Calculated results with some random noise added

hexagonal BN, N occupying one B site as a nearest neighbour of the Mg_B substitutional defect | approximate HSE06 | energy released by the reaction Mg_B(-1) + N_B(+1) → Mg_B–N_B(0) 2.01 eV
α-Al2O3, La_Al-Ti_Al complex | approximate HSE06 | binding energy associated with La_Al(+1) + Ti_Al(+1) → La_Al–Ti_Al(+2) -0.4 eV
3C-SiC (F-43m), B_C-B_Si pair | approximate HSE06 | pair binding energy at total charge -2 -0.68 eV
HfSiO4 (I41/amd), first-neighbour pair formed by the Si_Hf substitutional defect and an empty Hf lattice site | approximate HSE06 | complex binding energy for total charge 0 2.27 eV
HfO2 (Pca21), Ta-on-Hf substitution with C occupying one O site as its nearest neighbour | approximate HSE06 (remark: some electrons of C_O–Ta_Hf(-5) may be the host's own; C_O–Ta_Hf(-5) may not be converged; some electrons of Ta_Hf(-3) may be the host's own) | complex binding energy, C_O(-2) + Ta_Hf(-3) → C_O–Ta_Hf(-5) -0.09 eV
bixbyite In2O3, Zn_In substitution beside a Hf_In substitution | approximate HSE06 | binding energy with the Fermi level at the conduction band's bottom 0.75 eV
monoclinic ZrO2, nearest-neighbor pair of Nb replacing a Zr atom and Ca at a Zr site | approximate HSE06 | binding energy (positive if they attract) (Ca_Zr(-2) + Nb_Zr(-1) → Ca_Zr–Nb_Zr(-3)) -0.58 eV
beta-Si3N4 (P63/m), magnesium replacing a silicon atom next to oxygen at a nitrogen site | approximate HSE06 | fixed-charge binding energy (q = 0) 1.67 eV
low quartz (SiO2), nearest-neighbor pair of a Zr atom occupying a Si site and B on the Si site | approximate HSE06 | binding energy for B_Si(-1) + Zr_Si(0) → B_Si–Zr_Si(-1) 0.61 eV
monoclinic Ga2O3, Ti_Ga-Zr_Ga pair | approximate HSE06 | charge-neutral pair binding energy 0.31 eV
diamond cubic Si (Fd-3m), Zn on Si's site next to a vacancy of Si | approximate HSE06 | neutral-state association energy 2.75 eV